Learned estimates of DFT results

With ML-r2SCAN+rVV10, we obtain for Ba4Zr3S10 [I4/mmm] (at 300 K) a lattice thermal conductivity κ_pure of isotopically pure material of 1.7 W m-1 K-1.
Calculations on the CuZn (110)/TaB (111) interface with ML-r2SCAN+rVV10 (remark: this method failed a lab check) yield a work of separation W_sep of 3.5 J/m².
Calculations on K2Pr4O2F9 [P21/m] with ML-r2SCAN+rVV10 yield a hole eff. mass of 3 m₀.
With ML-RPBE, we obtain for Sn8Pt7PdTe8 (101) [P1, triclinic] a N adsorption energy (RPBE) of 1.3 eV.
With ML-r2SCAN+U+rVV10, we obtain for Fe6CrSO12 [Pm, monoclinic] a me* of 7 m₀.
Calculations on GaN (0001) contacted by RhGe with ML-r²SCAN yield an interfacial energy σ of 1.7 J/m².
Calculations on a neutral O monovacancy (V_O) in Nb2Ti22O49 [Pmm2, orthorhombic] (O-rich) with ML-r2SCAN+U yield a formation energy E_f of 1.4 eV.
Calculations on a neutral Ga monovacancy (V_Ga) in δ-Ga3Ni5 (Ga-rich) with ML-r²SCAN yield a formation energy E_f of 1.8 eV.